crystal, symmetry, method, Drude plasma frequency [eV]
tetragonal B₄Co₄LaY, P4/mmm, ML-DFT-r2SCAN, 3.43
tetragonal B₁₂ScY, P4/mmm, ML-DFT-r2SCAN, 4.88
rhombohedral Al₂Mn₃W₃, R32, ML-DFT-r2SCAN, 2.24
tetragonal LaRh₄Si₄, P4₂/nmc, ML-DFT-r2SCAN, 3.35
La2Sc2Al, Immm, ML-DFT-r2SCAN, 2.69
Ba2Ho2Ga2SnPd2, I-4m2, ML-DFT-r2SCAN, 2.41
Ti2CaAl, P4/mmm, ML-DFT-r2SCAN, 2.41
orthorhombic Ag₃F₈Ti, C222, ML-DFT-r2SCAN, 0.67
Sb2N, P4/mmm, ML-DFT-r2SCAN, 6.72
orthorhombic In₁₂Pd₇Ti₂₁Zn₈, Fmmm, ML-DFT-r2SCAN, 1.72
Tm2SnTe, R-3m, ML-r2SCAN+rVV10, 2.42
HfPt4Zn2In, P4/mmm, ML-DFT-r2SCAN, 5.74